At the ML-r2SCAN+rVV10 shifted to the HSE06 gap level, Sb2H10C7O8 (space group Cmcm) shows an estimated absorption onset relative to the band gap of 0.178 eV.